Estimates, from a fitted model

For each compound: ML-estimated highest zone-centre phonon frequency [THz]; ML-estimated enthalpy of formation from the elements [eV atom⁻¹]
Na₂S₃Si is 17.8, -1.23
S₃OCl₂ is 28.2, -0.41
potassium thallium fluoride K₃TlF₄ is 5.89, -2.60
Tb(HS)₃ is 70.9, -0.99
sodium magnesium phosphide Na₄MgP₂ is 11.0, -0.56
V-Au-Rh compound VAu₂.₈₅Rh₀.₁₅ is 6.38, -0.05
Fe3C9Se2O9 is 58.2, -0.67
magnesium chromium aluminum oxide Mg₀.₉₉₄Cr₀.₈₇Al₀.₀₀₃O₅.₁₃₁ is 31.4, -1.66
ytterbium silver carbide YbAgC₂ is 41.8, -0.04
LaCr5Si6 is 13.8, -0.39
Nb₂Cu₃ZnTeO₁₁ is 27.0, -1.76
IOF₃ is 25.7, -1.22
Sr0.28Ca0.72I2 [P-3m1] is 5.51, -1.87
molybdenum tungsten sulfide Mo₀.₀₅W₀.₉₅S₂ is 13.6, -0.90
Ca2LuTaO6 [Fm-3m] is 24.9, -3.50
Cs2LaF5 is 11.2, -3.67